Estimates from a network trained on simulations for known or invented materials (not calculations):

Zr₃Os/a-HfO₂ gate stack by ML-DFT-r2SCAN (remark: a learned potential made the glass; this method failed a lab check) -> effective workfunction Φ_eff 3.48 eV
amorphous Ti₀.₅Al₀.₅O₁.₇₅ by ML-r2SCAN with HSE06's shift (remark: a learned potential made the glass; this method failed a lab check) -> predicted optical band gap (Tauc) 4.18 eV
Rh₂Ag₅Zn₂ [No. 8] by ML-DFT-r2SCAN -> unscreened plasma frequency 4.81 eV
NaGaGe₂C₃ [No. 131], (111) surface plane by ML-DFT-r2SCAN -> surface formation energy 0.83 J/m²
SrZn₂AlSn [No. 107] by ML-DFT-r2SCAN -> bulk elastic modulus 56 GPa
Mg₄GeTi₅O₁₆ [No. 1], (110) surface plane by ML-DFT-r2SCAN -> surface formation energy 1.09 J/m²
bilayer PtTeSe by ML-r2SCAN+rVV10 (remark: this method failed a lab check) -> W_sep 0.387 J/m²
U8AuSb5 [I-4] by ML-r2SCAN+rVV10 -> bulk elastic modulus 78 GPa
Zr₆Ti₇Al₁₆ [No. 225], aluminum hopping between interstitial positions, path: the easiest by ML-r2SCAN on a learned potential's paths -> migration barrier 1.53 eV
amorphous As96La4 oxynitride with 37% N by ML-r2SCAN with HSE06's shift (remark: a learned potential made the glass; this method failed a lab check) -> predicted optical band gap (Tauc) 3.33 eV
YMn₄B [No. 191], (112̄0) surface plane by ML-DFT-r2SCAN -> surface formation energy 1.76 J/m²
CoGeN₂ [No. 122], germanium-on-nitrogen antisite defect by ML-DFT-HSE06 (remark: further charges may be stable) -> (+1/0) CTL above the VBM 0.93 eV
V₂PtN [No. 166] by ML-DFT-r2SCAN -> shear modulus G 125 GPa
monoclinic Sr₂Ru₃O₁₀(100)/hexagonal Ru₇B₃(0001) by ML-r2SCAN+rVV10 (remark: this method failed a lab check) -> ideal work of separation 2.71 J/m²
ZnB₂S₄ [No. 227], sulfur-on-zinc antisite defect, in the growth regime where the defect forms most readily by ML-r2SCAN with HSE06 band edges (remark: further charges may be stable) -> ΔHf (EF = E_VBM + Eg/2) 2.14 eV
interface between a-Tb₀.₆Zr₀.₄O₁.₇ and 4H-SiC by ML-r2SCAN with hybrid band edges (remark: a learned potential made the glass; this method failed a lab check; 4f levels left out) -> conduction band lineup (insulator measured from the semiconductor) 0.18 eV